Predictions of a model fitted to DFT for real and hypothetical materials.

ML-r2SCAN gives Li9Co4Cu12Si2 [C2, No. 5] an absorption of a small sphere in water (400 to 700 nm) of 21.0 μm²/μm³.
ML-r2SCAN gives Na2HgSn [P4/nmm, No. 129] an absorption of a small sphere in water (400 to 700 nm) of 15.1 μm²/μm³.
ML-r2SCAN gives ScZn2Ga2 [R-3m] an absorption of a small sphere in water (400 to 700 nm) of 10.9 μm²/μm³.
ML-r2SCAN gives HfAlC [Pmma] an absorption of a small sphere in water (400 to 700 nm) of 12.9 μm²/μm³.
ML-r2SCAN predicts that Sc2InAgGa4 [Amm2, No. 38] has an absorption of a small sphere in water (400 to 700 nm) of 12.0 μm²/μm³.
ML-r2SCAN+rVV10 predicts that Ta2Bi3Sb12S10 [P-3m1, No. 164] has an absorption of a small sphere in water (400 to 700 nm) of 9.6 μm²/μm³.
ML-r2SCAN predicts that ZrAl4Sn [F-43m, No. 216] has an absorption of a small sphere in water (400 to 700 nm) of 8.74 μm²/μm³.
ML-r2SCAN gives Sc3Mg3N [R-3m, No. 166] an absorption of a small sphere in water (400 to 700 nm) of 26.3 μm²/μm³.
ML-r2SCAN predicts that V2Rh9Zn [P4/mmm, No. 123] has an absorption of a small sphere in water (400 to 700 nm) of 6.59 μm²/μm³.
ML-r2SCAN predicts that CuAuB [Fmmm, No. 69] has an absorption of a small sphere in water (400 to 700 nm) of 16.5 μm²/μm³.
ML-r2SCAN predicts that SrAg8Ga4 [I4/mmm, No. 139] has an absorption of a small sphere in water (400 to 700 nm) of 17.7 μm²/μm³.
ML-r2SCAN gives Co3Ga2Sn2 [Immm, No. 71] an absorption of a small sphere in water (400 to 700 nm) of 13.3 μm²/μm³.
ML-r2SCAN predicts that Mg2Ir5SiP2 [P4/mbm] has an absorption of a small sphere in water (400 to 700 nm) of 14.0 μm²/μm³.
ML-r2SCAN predicts that Ca2Ta4GaRh2C4 [Immm] has an absorption of a small sphere in water (400 to 700 nm) of 15.4 μm²/μm³.
ML-r2SCAN gives Ac2TiAgN [P4/mmm, No. 123] an absorption of a small sphere in water (400 to 700 nm) of 22.9 μm²/μm³.
ML-r2SCAN predicts that ScTi9In3P5 [P4/mbm, No. 127] has an absorption of a small sphere in water (400 to 700 nm) of 15.2 μm²/μm³.
ML-r2SCAN predicts that Mg2NiAu [P4/mmm, No. 123] has an absorption of a small sphere in water (400 to 700 nm) of 15.5 μm²/μm³.
ML-r2SCAN gives SrNiAs [P-6m2, No. 187] an absorption of a small sphere in water (400 to 700 nm) of 32.1 μm²/μm³.
ML-r2SCAN gives La2Sc4CoCu4Sn8Ge6 [P-1, No. 2] an absorption of a small sphere in water (400 to 700 nm) of 12.5 μm²/μm³.
ML-r2SCAN predicts that Zr5GaP2 [I4/mcm, No. 140] has an absorption of a small sphere in water (400 to 700 nm) of 16.1 μm²/μm³.
ML-r2SCAN gives Ti3SnIr3Ru6 [P4/n] an absorption of a small sphere in water (400 to 700 nm) of 6.53 μm²/μm³.
ML-r2SCAN predicts that Sc5NbRu6 [Immm, No. 71] has an absorption of a small sphere in water (400 to 700 nm) of 11.4 μm²/μm³.
ML-r2SCAN predicts that Ga14AlSn [F-43m, No. 216] has an absorption of a small sphere in water (400 to 700 nm) of 2.53 μm²/μm³.
ML-r2SCAN gives Zr6MoAu [I4/mmm] an absorption of a small sphere in water (400 to 700 nm) of 13.1 μm²/μm³.
ML-r2SCAN gives Sc8Si3OSe3 [R-3m, No. 166] an absorption of a small sphere in water (400 to 700 nm) of 18.1 μm²/μm³.
ML-r2SCAN gives MgRuB2 [Pnma, No. 62] an absorption of a small sphere in water (400 to 700 nm) of 13.8 μm²/μm³.
ML-r2SCAN predicts that Ca2ScZr2 [Cmmm, No. 65] has an absorption of a small sphere in water (400 to 700 nm) of 23.9 μm²/μm³.
ML-r2SCAN predicts that Hf8NbSc2 [C2/m, No. 12] has an absorption of a small sphere in water (400 to 700 nm) of 15.5 μm²/μm³.
ML-r2SCAN predicts that SrPt4Ag [F-43m, No. 216] has an absorption of a small sphere in water (400 to 700 nm) of 18.6 μm²/μm³.
ML-r2SCAN predicts that Sc4PdCu2In [R-3m, No. 166] has an absorption of a small sphere in water (400 to 700 nm) of 21.4 μm²/μm³.
ML-r2SCAN predicts that Ni3Mn2Si2 [R-3m] has an absorption of a small sphere in water (400 to 700 nm) of 15.4 μm²/μm³.
ML-r2SCAN predicts that YPd5Sb [P4/mmm] has an absorption of a small sphere in water (400 to 700 nm) of 14.8 μm²/μm³.